| Crystal | Symmetry | Theory | Mean acoustic wave velocity [km s⁻¹] |
|---|---|---|---|
| GaTeSe | P3m1, #156 | ML-r2SCAN+rVV10 | 1.72 |
| Al₂O₂Se | P6₃/mmc, #194 | ML-DFT-r2SCAN | 4.95 |
| Sr₂Ir₄MgGe₃ | P4̄m2, #115 | ML-DFT-r2SCAN | 2.55 |
| La₂Ag₅Cd₅ | Pmmm, #47 | ML-DFT-r2SCAN | 2.10 |
| LuMn₂TeMoN₃ | Pnma, #62 | ML-DFT-r2SCAN | 2.78 |
| Ti3InMo2N6 | P-3m1 | ML-DFT-r2SCAN | 4.47 |
| Cs₂Mg₁₆Te₃Se₁₈ | F4̄3m, #216 | ML-DFT-r2SCAN | 2.26 |
| TiCuSiNiIr₄ | P2/m, #10 | ML-DFT-r2SCAN | 3.00 |
| Ca₂MgIr₃Bi₄ | P4̄m2, #115 | ML-DFT-r2SCAN | 1.45 |
| Ba2CaSeO6 | I4/mmm | ML-DFT-r2SCAN | 3.96 |
| MnRh₃Al₂ | P4/mmm, #123 | ML-DFT-r2SCAN | 3.96 |
| SnSe₄ | P4/mcc, #124 | ML-r2SCAN+rVV10 | 2.14 |